Surrogate-model predictions

* germanium dioxide (GeO2) (space group P4_2/mnm, #136), iodine–vacancy pair moving on the oxygen sublattice, rutile, +3 charge state: ML-predicted r2SCAN migration barrier 2.85 eV
* 3C-silicon carbide (space group F-43m, #216), (N_C–Be_Si) defect complex: ML-estimated HSE06 binding energy (positive if bound) for EF at the CBM 1.79 eV
* low quartz (silica), (O_Si–Na_Si) defect complex: ML-HSE06 (remark: shallow levels aren't counted) (3-/2-) charge transition level above the VBM 4.71 eV
* anatase TiO2 (space group I41/amd), Li on Ti's site next to interstitial N: ML-HSE06 binding energy (positive if bound) for (Li_Ti-N_i)^2+ formed from Li_Ti^3- + N_i^5+ 3.01 eV
* beryllium oxide (BeO) (space group P6_3mc, #186), interstitial gold (Au_i) diffusion, wurtzite, +1 charge state: estimated HSE06 migration barrier 0.78 eV
* zinc-blende SiGe, (Ni_i–Mn_Si) defect complex, alloy with ordered site occupancy: ML-predicted HSE06 (remark: shallow levels aren't counted) (-/0) charge transition level below the CBM 0.48 eV
* bixbyite indium oxide (space group Ia-3, #206), (Se_O–B_In) defect complex: surrogate HSE06 binding energy (positive if bound) for EF at midgap 1.63 eV
* C (space group Fd-3m), Zr migration by the vacancy mechanism, diamond-cubic, on C's site, paired with a vacancy of C, charge +1: ML-r2SCAN migration barrier 7.77 eV
* zinc selenide (ZnSe) (space group F-43m, #216), interstitial copper (Cu_i) diffusion, zinc-blende, +2 charge state: ML-predicted r2SCAN migration barrier 0.34 eV
* monoclinic ZrO2 (space group P21/c), La on Zr's site next to interstitial Mn: ML-HSE06 binding energy (positive if bound) for (La_Zr-Mn_i)^4+ formed from La_Zr^0 + Mn_i^4+ 0.49 eV
* cubic cadmium telluride, (O_Te–Ga_Cd) defect complex: ML-predicted HSE06 binding energy (positive if bound) for neutral defects 0.03 eV
* diamond cubic Si (space group Fd-3m), Pt on Si's site next to interstitial Co: ML-HSE06 binding energy (positive if bound) for (Pt_Si-Co_i)^+ formed from Pt_Si^0 + Co_i^+ 0.63 eV